A fitted model's guesses (not calculations).

4H SiC(11-20) on P4/nmm PbClF(001)
functional: ML-r²SCAN+rVV10 with HSE06 band edges
band offset VBM(SiC) − VBM(PbClF): 1.84 eV

Sb₂S₃ (101) (Pnma)/Pb₂OClF (001) (Cmme)
functional: ML-r²SCAN+rVV10 with HSE06 band edges
band offset VBM(Sb₂S₃) − VBM(Pb₂OClF): 1.07 eV

CdCN₂ (011̄2) (R3̄m)/CrSi₂ (101̄0) (P6₂22)
functional: ML-r²SCAN+rVV10 with HSE06 band edges
band offset VBM(CdCN₂) − VBM(CrSi₂): -1.70 eV

ZnF₂ (100) (P4₂/mnm)/ZnS (110) (F4̄3m)
functional: ML-r²SCAN+rVV10 with HSE06 band edges
band offset VBM(ZnF₂) − VBM(ZnS): -3.27 eV

SrO₂ (001) (I4/mmm)/CaMg₂N₂ (101̄1) (P3̄m1)
functional: ML-r²SCAN+rVV10 with HSE06 band edges
band offset VBM(SrO₂) − VBM(CaMg₂N₂): -2.31 eV

AgBr (100) (Fm3̄m)/CoCr₂O₄ (110) (Fd3̄m)
functional: ML-r²SCAN+rVV10 with HSE06 band edges
band offset VBM(AgBr) − VBM(CoCr₂O₄): 0.17 eV

SnO (001) (P4/nmm)/BeTe (110) (F4̄3m)
functional: ML-r²SCAN+rVV10 with HSE06 band edges
band offset VBM(SnO) − VBM(BeTe): 0.52 eV

ScAlN₂ (110) (Pmc2₁) [wurtzite (10-10)]/IrP₃ (110) (Im3̄), lattice match 2
functional: ML-r²SCAN+rVV10 with HSE06 band edges
band offset VBM(ScAlN₂) − VBM(IrP₃): -2.63 eV

F-43m NbFeSb(110) on Pm-3m K3AuO(110)
functional: ML-r²SCAN+rVV10 with HSE06 band edges
band offset VBM(NbFeSb) − VBM(K₃AuO): 0.82 eV

NiWO₄ (010) (P2/c)/BaSnO₃ (100) (Pm3̄m)
functional: ML-r²SCAN+rVV10 with HSE06 band edges
band offset VBM(NiWO₄) − VBM(BaSnO₃): -0.43 eV

Pnma SrH2(011) on Ia-3d Gd3Ga5O12(110)
functional: ML-r²SCAN+rVV10 with HSE06 band edges
remark: 4f levels left out
band offset VBM(SrH₂) − VBM(Gd₃Ga₅O₁₂): 1.55 eV

YVO₄ (110) (I4₁/amd)/ZnGeN₂ (100) (Pna2₁)
functional: ML-r²SCAN+rVV10 with HSE06 band edges
band offset VBM(YVO₄) − VBM(ZnGeN₂): -2.17 eV

SrTiO₃ (100) (Pm3̄m)/TiP₂S₆ (100) (Fdd2)
functional: ML-r²SCAN+rVV10 with HSE06 band edges
band offset VBM(SrTiO₃) − VBM(TiP₂S₆): -0.15 eV

Fd-3m La2Zr2O7(110) on Pa-3 SrN2O6(110)
functional: ML-r²SCAN+rVV10 with HSE06 band edges
band offset VBM(La₂Zr₂O₇) − VBM(SrN₂O₆): 1.82 eV

F-43m GaAs(110) on Fm-3m HoN(100)
functional: ML-r²SCAN+rVV10 with HSE06 band edges
remark: 4f levels left out
band offset VBM(GaAs) − VBM(HoN): 0.22 eV

NdAlO₃ (101̄4) (R3̄c)/PbTe (110) (Fm3̄m)
functional: ML-r²SCAN+rVV10 with HSE06 band edges
remark: 4f levels left out
band offset VBM(NdAlO₃) − VBM(PbTe): -3.03 eV